Surrogate-model predictions

Pnma Ca2Ge(100) on P-3m1 SrMg2Sb2(10-11) by ML-r²SCAN+rVV10 -> interfacial work of separation 0.94 J/m²
Mg2NF(100) (I41/amd)/GeF2(100) (P212121) interface by ML-r²SCAN+rVV10 -> interfacial work of separation 1.25 J/m²
LuS(100) (Fm-3m)/La2O3(01-11) (P-3m1) interface by ML-r²SCAN+rVV10 (remark: this method failed a lab check: work of separation) -> interfacial work of separation 1.19 J/m²
Sn(100) (I41/amd)/HgF2(100) (Fm-3m) interface by ML-r²SCAN+rVV10 (remark: this method failed a lab check: work of separation) -> interfacial work of separation 2 J/m²
Fe(100) (Im-3m)/CdS(10-10) (P63mc) interface by ML-r²SCAN+rVV10 (remark: this method failed a lab check: work of separation) -> interfacial work of separation 1.35 J/m²
Y(0001)/B-terminated ReB2(0001) by ML-r²SCAN+rVV10 (remark: this method has passed no lab check, and failed one on pairs that react) -> interfacial work of separation 3.84 J/m²
TaN(10-11) (P-6m2)/AgAuF4(100) (I4/mcm) interface by ML-r²SCAN+rVV10 (remark: this method failed a lab check: work of separation) -> interfacial work of separation 5.17 J/m²
Pm-3m CuAu3(100) on I4/m Nb5Te4(110) by ML-r²SCAN+rVV10 -> interfacial work of separation 1.49 J/m²
Ga2AsP(100) (P-4m2) [zincblende (110)]/CuGaSe2(110) (I-42d) interface by ML-r²SCAN+rVV10 -> interfacial work of separation 1.56 J/m²
I41md NbAs(001) on P63/mmc Na3P(0001) by ML-r²SCAN+rVV10 (remark: this method failed a lab check: work of separation) -> interfacial work of separation 1.25 J/m²
LuMg(110) (Pm-3m)/IrO2(101) (P42/mnm) interface by ML-r²SCAN+rVV10 -> interfacial work of separation 5.46 J/m²
Fm-3m Al(110) on Cmcm ScGe2(010) by ML-r²SCAN+rVV10 -> interfacial work of separation 2.15 J/m²
P6422 TaSi2(0001) on Pm-3m Ni3Si(100) by ML-r²SCAN+rVV10 -> interfacial work of separation 5.58 J/m²
Cu(111) (Fm-3m)/TaAs(001) (I41md) interface by ML-r²SCAN+rVV10 -> interfacial work of separation 4.06 J/m²
Fm-3m NaCl(110) on Fd-3m Co3O4(110) by ML-r²SCAN+rVV10 -> interfacial work of separation 0.89 J/m²
Fm-3m Ir(110) on Fd-3m YNi2(110) by ML-r²SCAN+rVV10 -> interfacial work of separation 4.99 J/m²
Be(0001)/YF3(010) by ML-r²SCAN+rVV10 (remark: this method failed a lab check: a work of adhesion's change between two substrates) -> interfacial work of separation 0.31 J/m²
SrSe(100) (Fm-3m)/C(111) (Fd-3m) interface by ML-r²SCAN+rVV10 -> interfacial work of separation 1 J/m²
I4/mcm RbN3(001) on Fm-3m RbF(100) by ML-r²SCAN+rVV10 -> interfacial work of separation 0.17 J/m²
ScPd3(100) (Pm-3m)/Si(100) (Fd-3m) interface by ML-r²SCAN+rVV10 (remark: this method failed a lab check: work of separation) -> interfacial work of separation 4.57 J/m²
TaNi2(110) (I4/mmm)/Hf3Al3C5(0001) (P63/mmc) interface by ML-r²SCAN+rVV10 -> interfacial work of separation 3.73 J/m²
Mg(0001)/PtSi(011) by ML-r²SCAN+rVV10 (remark: this method has passed no lab check, and failed one on pairs that react) -> interfacial work of separation 1.97 J/m²
Pd7Se4(010) (P21212)/AuSn(10-10) (P63/mmc) interface by ML-r²SCAN+rVV10 -> interfacial work of separation 1.88 J/m²
I4/mcm Ta2Si(112) on R-3m LiPb(11-20) by ML-r²SCAN+rVV10 -> interfacial work of separation 2.06 J/m²
P-4m2 AlInAs2(100) [zincblende (110)] on Fm-3m CsF(100) by ML-r²SCAN+rVV10 -> interfacial work of separation 0.26 J/m²
P-3m1 Nd2O2Se(0001) on P63/mmc MnTe(10-10) by ML-r²SCAN+rVV10 -> interfacial work of separation 0.56 J/m²
Ta(110) (Im-3m)/LaZn(110) (Pm-3m) interface by ML-r²SCAN+rVV10 -> interfacial work of separation 2.9 J/m²
Hf(0001) on Co-ended CoSi(111) (FeSi structure) by ML-r²SCAN+rVV10 (remark: this method has passed no lab check, and failed one on pairs that react) -> interfacial work of separation 4.47 J/m²
P63mc Ru7B3(0001) on P21/m V2O5(001) by ML-r²SCAN+rVV10 (remark: this method failed a lab check: work of separation) -> interfacial work of separation 1.97 J/m²
Fm-3m Rh(100) on Pm-3n V3Sb(100) by ML-r²SCAN+rVV10 -> interfacial work of separation 5.22 J/m²
Ni(111) on Y2Si2O7(111) (thortveitite structure) by ML-r²SCAN+rVV10 (remark: this method failed a lab check: a work of adhesion's change between two substrates) -> interfacial work of separation 1.01 J/m²
Pb(111) (Fm-3m)/B6P(01-12) (R-3m) interface by ML-r²SCAN+rVV10 (remark: this method failed a lab check: work of separation) -> interfacial work of separation 1.59 J/m²